Approximate values from a learned model for materials that may not exist.

Calculations on tetragonal MgFeZn6 (P4/mmm, no. 123) with ML-DFT (r2SCAN) yield a resistivity times mean free path along best axis of 12.2 ×10⁻¹⁶ Ω m².